Estimated by a model fitted to DFT

According to ML-predicted HSE06, a vacancy of Si next to interstitial K in diamond cubic Si in Fd-3m has an association energy ((V_Si-K_i)¹⁻ formed from V_Si²⁻ + K_i¹⁺, positive means attraction) of 1.52 eV. At the ML-HSE06 level, an O–Cu defect pair (O_i–Cu_i) in monoclinic hafnium oxide shows an association energy (neutral defects, positive means attraction) of 3.91 eV.